Machine-learning estimates, not calculations

Calculations on a vacancy of O next to interstitial Cu in α-Al2O3 with estimated HSE06 yield a binding energy (Fermi level at mid-gap) of 1.93 eV.
Calculations on vacancy-mediated Ti diffusion in ZnTe (F-43m) (zinc-blende, on Zn's site, paired with a vacancy of Zn, charge 0) with ML-estimated r2SCAN yield a kinetic barrier to long-range diffusion of 1.4 eV.
With surrogate HSE06, we obtain for the In-on-Ga substitution and Na at a site normally held by Ga side by side in zinc-blende GaAs (F-43m) a stabilization energy of the pair in In_Ga(0) + Na_Ga(-2) → In_Ga–Na_Ga(-2) of -0.05 eV.
Calculations on a complex of a Be_Hf substitution and a Ta_Hf substitution in polar orthorhombic HfO2 with ML-HSE06 (remark: shallow levels aren't counted) yield a position of the -5/-6 level above the VBM of 5.84 eV.
Calculations on a complex of a F interstitial and a Na_i interstitial in bixbyite In2O3 (Ia-3) with estimated HSE06 yield a binding energy (Fermi level at mid-gap) of 0.67 eV.
With ML-predicted HSE06, we obtain for the W_Zr-Zn_Zr complex in monoclinic ZrO2 a charge-conserving binding energy for W_Zr(0) + Zn_Zr(-2) → W_Zr–Zn_Zr(-2) of 0.18 eV.
With ML-estimated HSE06, we obtain for substitutional Cu on the Ga site in the first coordination shell of Cl on the O sublattice in β-Ga2O3 (C2/m) a binding energy of the pair in charge state 0 of 1.2 eV.
Calculations on the In-on-Si substitution and Sc on the Si sublattice on neighbouring sites in 4H-SiC with ML-HSE06 (remark: shallow levels aren't counted) yield a ε(-1/-2) referenced to the valence band edge of 1.06 eV.
With surrogate HSE06, we obtain for interstitial Li paired with Cu at an interstitial site at nearest-neighbour distance in α-quartz SiO2 a reaction energy gain for Cu_i(+1) + Li_i(+1) → Cu_i–Li_i(+2) of -0.99 eV.
Calculations on the V_O-Be_i pair in antiferrodistortive SrTiO3 with surrogate HSE06 yield a charge-conserving binding energy for v_O(+2) + Be_i(+2) → v_O–Be_i(+4) of -0.08 eV.
With estimated HSE06, we obtain for the nearest-neighbour configuration of the S_N substitutional defect and substitutional Mo on the Ga site in alpha-GaN a stabilization energy of the pair in Mo_Ga(0) + S_N(+1) → Mo_Ga–S_N(+1) of 0.37 eV.
Calculations on C at a site normally held by O in the first coordination shell of a single K interstitial in litharge-type SnO with estimated HSE06 yield a binding energy for C_O(0) + K_i(+1) → C_O–K_i(+1) of 0.29 eV.
Calculations on substitutional lithium on the zirconium sublattice next to magnesium on the hafnium site in Hf0.5Zr0.5O2 in hafnia's polar orthorhombic form, with Hf and Zr in alternate (001) planes with ML-HSE06 (remark: shallow levels aren't counted) yield a transition level below conduction band (+1/0) of 4.87 eV.
Calculations on a nearest-neighbor pair of substitutional Sb on the C sublattice and Ca at a C site in C (Fd-3m) with ML-HSE06 yield a pair binding energy at total charge 0 of 3.12 eV.
With estimated HSE06, we obtain for As on N's site next to Zr on B's site in hexagonal BN a pair binding energy (As_N(+2) + Zr_B(+1) → As_N–Zr_B(+3)) of 0.01 eV.
Calculations on substitutional Te on the Ge site adjacent to the N_Ge substitutional defect in diamond-cubic Ge with surrogate HSE06 yield a binding energy for all-neutral constituents of 2.14 eV.
With ML-estimated HSE06, we obtain for the nearest-neighbour configuration of interstitial Co and a single Si interstitial in diamond cubic Si (Fd-3m) a binding energy of the pair in charge state +1 of 1.04 eV.
With ML-predicted HSE06, we obtain for the Si_Al-Sn_Al complex in 2H-AlN a stabilization energy of the pair in Si_Al(+1) + Sn_Al(+1) → Si_Al–Sn_Al(+2) of -0.5 eV.
With ML-predicted HSE06, we obtain for Si replacing an O atom paired with an extra, interstitial Cl atom in A-La2O3 (remark: shallow levels aren't counted) a (+5/+3) level measured from the valence band maximum of 2.33 eV.
Calculations on a single F interstitial with the Y-on-In substitution as its nearest neighbour in In0.5Ga0.5As, with In and Ga in alternate (001) planes (the real alloy is mostly random) with ML-estimated HSE06 yield a pair binding energy at total charge +1 of 0.33 eV.
With ML-estimated HSE06, we obtain for substitutional Ba on the Ga sublattice paired with P at a Ga site in GaSb-I a binding energy of the -1 complex of 0.39 eV.
Calculations on Zn occupying one Ce site paired with a single Al atom replacing Ce at nearest-neighbour distance in ceria (CeO2) (Fm-3m) with ML-predicted HSE06 (remark: shallow levels aren't counted) yield a 0/-1 level below the conduction band minimum of 2.44 eV.
With ML-estimated HSE06, we obtain for In on Zn's site next to interstitial K in wurtzite ZnO an energy gain upon In_Zn(+1) + K_i(+1) → In_Zn–K_i(+2) of -0.48 eV.
With estimated HSE06, we obtain for Be at a Sc site paired with a Cl atom at an interstitial site in cubic Sc2O3 (Ia-3) (remark: shallow levels aren't counted) a position of the +1/0 level above the VBM of 1.2 eV.